Approximate values: calculated results with some random noise added.

The approximate DFT-r2SCAN data give the solute–vacancy binding energy Eb (Eb > 0 for attraction) for vacancy-mediated Re diffusion on the Ni sublattice in nickel (Fm-3m, fcc) as about 0.19 eV.
If you need the (-/2-) thermodynamic transition level above the valence band edge for the C–Nb complex (C(O)–Nb(Zr)) in monoclinic zirconia (P21/c), approximate PBE0 gives about 4.98 eV.
Approximate DFT-r2SCAN puts the work of adhesion Wad for rigid separation for the amorphous HfO2/crystalline HfTaC2 interface, with 7 interfacial O atoms per nm² (remark: a learned potential made the glass) at 2.8 J m⁻².
Our approximate r2SCAN with hybrid band edges estimate of the conduction-edge offset (barrier for electrons) for amorphous Ti0.7Si0.3O1.22N0.52 on top of 4H-SiC (remark: a learned potential made the glass; this method failed a lab check: barrier for electrons) is -0.65 eV.
Next is an interstitial copper atom at the interface of Al0.5Ga0.5As grown on (001)-oriented GaAs (1.56 × 10¹⁴ atoms per square centimeter), where approximate DFT-r2SCAN puts the interface segregation energy with respect to a bulk-like site in Al0.5Ga0.5As at -0.03 eV.
Approximate DFT-HSE06 dopant energy difference (Si0.5Ge0.5 interior minus Ge interior) for interstitial Cu at the Si0.5Ge0.5/Ge(001) interface (1.55 × 10¹⁴ atoms per square centimeter) (remark: another sort of site lies lower; the alloy is an ordered stand-in): about -0.35 eV.
According to approximate r2SCAN+rVV10 with HSE06 band edges, the conduction-band edge of WSSe above that of PtSTe for monolayer WSSe stacked on monolayer PtSTe equals 0.76 eV.
In this work, the (4+/+) thermodynamic transition level above the valence band edge for the N–Y complex (N(O)–Y(Hf)) in hafnon (hafnium silicate) (remark: N_O–Y_Hf(+4) may not be converged; the host may rearrange around N_O–Y_Hf(+1); the host may rearrange around N_O–Y_Hf(+4)) at the approximate PBE0 level is about 1.39 eV.
The approximate DFT-r2SCAN data give the (-/3-) thermodynamic transition level above the valence band edge for the Sn–Y complex (Sn(Hf)–Y(Hf)) in monoclinic hafnium oxide (P21/c) as about 3.97 eV.
In approximate DFT-r2SCAN, the lowest energy found at a separation of 4.37 Å relative to the nearest-neighbor pair (charge state 0) associated with the Ca–S complex (Ca(Al)–S(N)) in wurtzite aluminum nitride is -0.04 eV.
